Surrogate-model predictions

crystal; case; functional; remark; transition level above valence band (-1/-3) [eV]
monoclinic HfO2; substitutional Si on the Hf sublattice beside substitutional B on the Hf sublattice; estimated HSE06; shallow levels aren't counted; 5.04